Learned estimates of DFT results for real and hypothetical materials (not first-principles results)

When non-crystalline Si0.75La0.13B0.12O0.34N1.02 is calculated with ML-r²SCAN with HSE06's shift (remark: a learned potential made the glass; this method failed a lab check), the predicted Tauc band gap is 4.45 eV. We ran ML-r²SCAN with HSE06's shift on non-crystalline Se77Zn23 (remark: a learned potential made the glass; this method failed a lab check) and found that its predicted Tauc band gap is 1.44 eV. We ran ML-r²SCAN with HSE06's shift on non-crystalline TiO2-doped B2O3 (19.8 mol% TiO2) (remark: a learned potential made the glass; this method failed a lab check) and found that its predicted Tauc band gap is 5.10 eV. We ran ML-r²SCAN with HSE06's shift on non-crystalline Y2O3-HfO2 (46.2 mol% HfO2, balance Y2O3) (remark: a learned potential made the glass; this method failed a lab check) and found that its predicted Tauc band gap is 5.41 eV. When non-crystalline Al0.56Sr0.28Si0.16O0.58N0.58 is calculated with ML-r²SCAN with HSE06's shift (remark: a learned potential made the glass; this method failed a lab check), the predicted Tauc band gap is 3.99 eV. When non-crystalline Si0.52Hf0.48O2 is calculated with ML-r²SCAN with HSE06's shift (remark: a learned potential made the glass; this method failed a lab check), the predicted Tauc band gap is 6.02 eV. We ran ML-r²SCAN with HSE06's shift on amorphous Ti69Sc31 oxide (remark: a learned potential made the glass; this method failed a lab check) and found that its predicted Tauc band gap is 4.16 eV. We ran ML-r²SCAN with HSE06's shift on amorphous Zr93B7 oxide (remark: a learned potential made the glass; this method failed a lab check) and found that its predicted Tauc band gap is 5.06 eV. When amorphous As61In30Zn9 oxide is calculated with ML-r²SCAN with HSE06's shift (remark: a learned potential made the glass; this method failed a lab check), the predicted Tauc band gap is 3.44 eV. When non-crystalline Hf0.53La0.39Al0.08O1.44N0.22 is calculated with ML-r²SCAN with HSE06's shift (remark: a learned potential made the glass; this method failed a lab check), the predicted Tauc band gap is 4.12 eV. We ran ML-r²SCAN with HSE06's shift on amorphous Si88Al8Mg4 oxide (remark: a learned potential made the glass; this method failed a lab check) and found that its predicted Tauc band gap is 7.32 eV. When non-crystalline Te72Si28 is calculated with ML-r²SCAN with HSE06's shift (remark: a learned potential made the glass; this method failed a lab check), the predicted Tauc band gap is 1.10 eV. When non-crystalline Ge54Ta37As9 is calculated with ML-r²SCAN with HSE06's shift (remark: a learned potential made the glass; this method failed a lab check), the predicted Tauc band gap is 2.04 eV. We ran ML-r²SCAN with HSE06's shift on non-crystalline Se51Te27Sb22 (remark: a learned potential made the glass; this method failed a lab check) and found that its predicted Tauc band gap is 0.92 eV. When non-crystalline ZrO2-Li2O-TeO2 (20.3 mol% TeO2 and 13 mol% Li2O, balance ZrO2) is calculated with ML-r²SCAN with HSE06's shift (remark: a learned potential made the glass; this method failed a lab check), the predicted Tauc band gap is 4.30 eV. When non-crystalline ZnO-Y2O3-ZrO2 (30.8 mol% ZrO2 and 18.3 mol% Y2O3, balance ZnO) is calculated with ML-r²SCAN with HSE06's shift (remark: a learned potential made the glass; this method failed a lab check), the predicted Tauc band gap is 4.43 eV. When amorphous Fe74Mg26 oxide is calculated with ML-r²SCAN with HSE06's shift (remark: a learned potential made the glass; this method failed a lab check), the predicted Tauc band gap is 3.84 eV. When non-crystalline Hf0.59Al0.23Si0.18O1.47N0.28 is calculated with ML-r²SCAN with HSE06's shift (remark: a learned potential made the glass; this method failed a lab check), the predicted Tauc band gap is 4.48 eV. We ran ML-r²SCAN with HSE06's shift on non-crystalline Mg0.92Ga0.08O0.16N0.58 (remark: a learned potential made the glass; this method failed a lab check) and found that its predicted Tauc band gap is 2.45 eV. We ran ML-r²SCAN with HSE06's shift on non-crystalline Y0.69B0.31O1.5 (remark: a learned potential made the glass; this method failed a lab check) and found that its predicted Tauc band gap is 5.80 eV. When non-crystalline Al0.6Lu0.26Si0.14O0.63N0.63 is calculated with ML-r²SCAN with HSE06's shift (remark: a learned potential made the glass; this method failed a lab check), the predicted Tauc band gap is 4.24 eV. We ran ML-r²SCAN with HSE06's shift on non-crystalline WO3-doped HfO2 (12 mol% WO3) (remark: a learned potential made the glass; this method failed a lab check) and found that its predicted Tauc band gap is 4.26 eV. We ran ML-r²SCAN with HSE06's shift on non-crystalline HfO2-SiO2-K2O-Nb2O5 (21.2 mol% SiO2, 10 mol% K2O and 7.6 mol% Nb2O5, balance HfO2) (remark: a learned potential made the glass; this method failed a lab check) and found that its predicted Tauc band gap is 4.64 eV. We ran ML-r²SCAN with HSE06's shift on non-crystalline Ta2O5-Al2O3-ZnO (38.7 mol% ZnO and 21 mol% Al2O3, balance Ta2O5) (remark: a learned potential made the glass; this method failed a lab check) and found that its predicted Tauc band gap is 4.84 eV. When non-crystalline Ta2O5-Al2O3-La2O3 (17 mol% Al2O3 and 13 mol% La2O3, balance Ta2O5) is calculated with ML-r²SCAN with HSE06's shift (remark: a learned potential made the glass; this method failed a lab check), the predicted Tauc band gap is 4.82 eV. We ran ML-r²SCAN with HSE06's shift on non-crystalline S61As22Ge17 (remark: a learned potential made the glass; this method failed a lab check) and found that its predicted Tauc band gap is 2.26 eV. We ran ML-r²SCAN with HSE06's shift on non-crystalline Zr0.62Si0.26Hf0.12O2 (remark: a learned potential made the glass; this method failed a lab check) and found that its predicted Tauc band gap is 5.33 eV. We ran ML-r²SCAN with HSE06's shift on amorphous Se22Te78 (remark: a learned potential made the glass; this method failed a lab check) and found that its predicted Tauc band gap is 0.55 eV. We ran ML-r²SCAN with HSE06's shift on amorphous Zr94Ti6 oxide (remark: a learned potential made the glass; this method failed a lab check) and found that its predicted Tauc band gap is 4.70 eV. We ran ML-r²SCAN with HSE06's shift on non-crystalline Hf0.6Al0.4O0.77N0.69 (remark: a learned potential made the glass; this method failed a lab check) and found that its predicted Tauc band gap is 3.59 eV. When amorphous Ge30Se47Te23 is calculated with ML-r²SCAN with HSE06's shift (remark: a learned potential made the glass; this method failed a lab check), the predicted Tauc band gap is 1.09 eV. When amorphous P3Se87Te10 is calculated with ML-r²SCAN with HSE06's shift (remark: a learned potential made the glass; this method failed a lab check), the predicted Tauc band gap is 1.22 eV.